Crystal  Space group  System  Functional  IP [eV]
LiCu3Tc6Te3S8  R-3c  (11-26) surface  ML-r2SCAN  5.08
(010)-oriented copper metaborate surface  P21/c  -  ML-r2SCAN+rVV10  6.95
(010)-oriented Al5AsP4 surface  Cmc21  -  ML-r2SCAN+rVV10  5.92
(011)-oriented Mg2TeS surface  Pnma  -  ML-r2SCAN+rVV10  5.85
(10-14)-oriented Rb4La3YS8 surface  R-3m  -  ML-r2SCAN  4.72
(114)-oriented Na3NpF8 surface  I4/mmm  -  ML-r2SCAN+rVV10  7.24
(101)-oriented RbVMoO6 surface  P21  -  ML-PBEsol  6.81
(112)-oriented phosphorus monoxide surface  Cmce  -  ML-r2SCAN+rVV10  5.67
(331)-oriented lutetium hafnate surface  Fd-3m  -  ML-r2SCAN  5.77
Ga2GeTe  I-42d  (110) surface  ML-r2SCAN+rVV10  4.84
(10-1)-oriented ZnAlON surface  P21/c  -  ML-r2SCAN  5.55
Al11O12  Cc  (021) surface  ML-r2SCAN+U  4.63
(11-26)-oriented HfTaN3 surface  R-3  -  ML-r2SCAN  5.30
LiZn2AlS4  Pmn21  (110) surface  ML-r2SCAN+rVV10  6.47
(110)-oriented Mn2Zr3O8 surface  P4332  -  ML-r2SCAN  5.31
(110)-oriented CuCaMnO4 surface  P4322  -  ML-r2SCAN+U  5.19